Machine-learning estimates, not calculations

Q: What does ML-estimated hybrid DFT (HSE06) give for the (O_i–P_Al) defect complex in alpha-Al2O3?
A: The binding energy for (P_Al–O_i)^2- from P_Al^0 + O_i^2- (isolated defects minus complex) is 1.5 eV.

Q: What does ML-predicted hybrid DFT (HSE06) give for the (Nb_Hf–F_O) defect complex in polar orthorhombic HfO2 in Pca21, orthorhombic (remark: shallow levels aren't counted)?
A: The (+/0) donor level below the conduction band is 1.81 eV.

Task: estimate the estimated hybrid DFT (HSE06) result for the (Se_O–Hf_Si) defect complex in low quartz (SiO2) (remark: shallow levels aren't counted).
Answer: (2+/+) double donor level above the valence band 1.34 eV

Q: What does ML-predicted hybrid DFT (HSE06) give for the (Cl_i–Fe_Al) defect complex in w-AlN (remark: shallow levels aren't counted)?
A: The (+/0) donor level above the valence band is 2.4 eV.